Wherever a method is named below, the value is a machine-learned estimate of what it would give, not a calculation or measurement. Some random noise has been added.

When oxygen at a site normally held by S adjacent to substitutional bromine on the S site in single-layer WS₂ is treated with estimated HSE, the pair binding strength (energy by which the neutral pair lies below its separate neutral constituents) is 1.0 eV.
The table lists the estimated HSE binding energy (positive if they attract) (between neutral defects) for P on Se's site next to Si on Se's site in 2H-WSe2 (P63/mmc) as about 0.00 eV.
When a Bi–Mo defect pair (Bi(O)–Mo(Hf)) in ferroelectric orthorhombic HfO2 is treated with estimated HSE, the binding energy (positive if they attract) (between neutral defects) is about 1.6 eV.
If you need the binding energy (positive if they attract) (between neutral defects) for interstitial Cl next to interstitial Na in cubic Sc2O3 (Ia-3), estimated HSE gives 4.3 eV.
Question: For a pair made of sulfur replacing tellurium and arsenic replacing tellurium in cubic zinc telluride (ZnTe) (F-43m, no. 216), what is the complex binding energy (> 0 is attractive) for neutral pair from neutral constituents in estimated HSE? Answer: 0.09 eV.
Within estimated HSE, the binding energy (positive if they attract) (between neutral defects) for interstitial Fe next to interstitial Sc in HfZrO4 (Pc, an ordered alloy) comes to 0.1 eV.
